ML-r²SCAN on a learned potential's paths predicts that Pt migration by the vacancy mechanism in Cr6PdPt27Cl2 in P4/mmm (path: the easiest) has a migration energy ΔEm of 1.46 eV.
ML-DFT-r2SCAN predicts that RuSiO6 in P-1 (at 300 K) has a lattice thermal conductivity κ_pure of isotopically pure material of 5.7 W/(m·K).
ML-DFT-r2SCAN gives AuLi3 in No. 225 an estimated band gap of 0.00 eV.
ML-r²SCAN+rVV10 with HSE06 band edges gives cubic Al(100) on hexagonal CaAgP(0001) (remark: this method failed a lab check) a Schottky barrier to the conduction band of 0.27 eV.
ML-HSE06+SOC predicts that an In0.1875Al0.8125As0.5625P0.4375/InAlP (In fraction 0.0625) heterostructure, pseudomorphic on GaAs(110) (remark: this method failed a lab check) has an Ec(In0.0625Al0.9375P) - Ec(In0.1875Al0.8125As0.5625P0.4375) of -0.21 eV.
ML-DFT-r2SCAN predicts that Ti2GaSiO2 in No. 8 has a modulus of rigidity of 70 GPa.
ML-DFT-r2SCAN predicts that the (201) surface of Cr4Co2Ni4BPt4 in P4/mbm has a workfunction of 4.72 eV.
ML-DFT-HSE06 predicts that the (100) facet of ZnSi7As9 in No. 198 (from the bulk band edges) has an ionization potential of 5.28 eV.
ML-r²SCAN+rVV10 gives the CaZrO3(001)/Ag(111) interface (remark: this method failed a lab check) a work of interfacial separation per unit area of 0.80 J/m².
ML-DFT-r2SCAN gives Ag7Ni in Fm-3m a ħω_p of 6.35 eV.
ML-DFT-r2SCAN predicts that Sc3FeC4 on top of Cd2SeTe(001) has an interface energy of -0.80 J/m².
ML-r²SCAN+rVV10 gives P-6m2 GaSe(0001) on Fm-3m BaTe(100) (remark: this method failed a lab check) an interface separation energy of 0.25 J/m².
ML-DFT-r2SCAN predicts that Ir3Zn14Al42La4Sr7 in No. 166 has a bulk modulus B0 of 79 GPa.
ML-DFT-HSE06 predicts that Hf3VS8 in R-3m has an estimated band gap of 0.78 eV.
ML-DFT-r2SCAN predicts that Mo3P on top of 3C-SiC(110) has an interface energy of 2.30 J/m².
ML-DFT-r2SCAN predicts that Rh5TaP in No. 123 has a bulk modulus B0 of 260 GPa.